Rough figures, taken from calculations and perturbed at random.

The approximate r2SCAN+rVV10 with HSE06 band edges result for the CBO (Bi2Te2S relative to InAs) of the rhombohedral Bi2Te2S(0001)/cubic InAs(111)A heterojunction is about -0.42 eV.
Question: For R-3m RbSmS2(10-14) on Pnna BiNbO4(100) (remark: 4f levels left out), what is the CBO (RbSmS2 relative to BiNbO4) in approximate r2SCAN+rVV10 with HSE06 band edges? Answer: about 0.58 eV.
With the approximate r2SCAN+rVV10 with HSE06 band edges functional, the CBO (GaP relative to SrBi2O4) for F-43m GaP(110) on C2/m SrBi2O4(100) works out to about -0.05 eV.
With approximate r2SCAN+rVV10 with HSE06 band edges, the CBO (Cs2Se3 relative to Na2PtO2) for the orthorhombic Cs2Se3(110)/orthorhombic Na2PtO2(011) heterojunction is about -2.03 eV.
Applied to P63/mmc LiNbO2(0001) on P42/mnm TiO2(110), approximate r2SCAN+rVV10 with HSE06 band edges gives the CBO (LiNbO2 relative to TiO2) as about 1.63 eV.
Entry for the cubic MgO(100)/tetragonal PrSF(001) heterojunction (remark: 4f levels left out): approximate r2SCAN+rVV10 with HSE06 band edges CBO (MgO relative to PrSF) = about 4.4 eV.
In approximate r2SCAN+rVV10 with HSE06 band edges, the CBO (NiFe2O4 relative to LiAlSi) associated with the orthorhombic NiFe2O4(100) [spinel (110)]/cubic LiAlSi(110) heterojunction is about 0.60 eV.
In the case of the orthorhombic La3TaO7(100)/tetragonal NdSF(001) heterojunction (remark: 4f levels left out), the CBO (La3TaO7 relative to NdSF) from approximate r2SCAN+rVV10 with HSE06 band edges is about 1.92 eV.
If approximate r2SCAN+rVV10 with HSE06 band edges is used for the trigonal ZrSe2(0001)/orthorhombic CdP2(010) heterojunction, the resulting CBO (ZrSe2 relative to CdP2) is about -1.53 eV.
At the approximate r2SCAN+rVV10 with HSE06 band edges level, the CBO (InSe relative to Sr2NBr) for the rhombohedral InSe(0001)/rhombohedral Sr2NBr(0001) heterojunction is about -1.4 eV.
For the CBO (RbDyO2 relative to FeAs2) of the rhombohedral RbDyO2(0001)/orthorhombic FeAs2(001) heterojunction (remark: 4f levels left out), approximate r2SCAN+rVV10 with HSE06 band edges yields 3.6 eV.
As for Fd-3m C(111) on P-3m1 CaCd2As2(0001), the CBO (C relative to CaCd2As2) with approximate r2SCAN+rVV10 with HSE06 band edges comes out at 4.04 eV.
The short answer is that the approximate r2SCAN+rVV10 with HSE06 band edges CBO (LaYO3 relative to Ba2ZnO3) for the orthorhombic LaYO3(100)/monoclinic Ba2ZnO3(001) heterojunction is about 2.13 eV.
Modelling the trigonal Ba3MgNb2O9(10-12)/hexagonal AgCoO2(10-10) heterojunction with approximate r2SCAN+rVV10 with HSE06 band edges, one finds that the CBO (Ba3MgNb2O9 relative to AgCoO2) is about -0.11 eV.
For the CBO (ThOS relative to HfSe3) of P4/nmm ThOS(001) on P21/m HfSe3(001), approximate r2SCAN+rVV10 with HSE06 band edges yields about 0.6 eV.
The approximate r2SCAN+rVV10 with HSE06 band edges prediction for the CBO (TiO2 relative to SiC) of the TiO2(110) [P4_2/mnm]/4H SiC(10-10) heterojunction is about -0.62 eV.
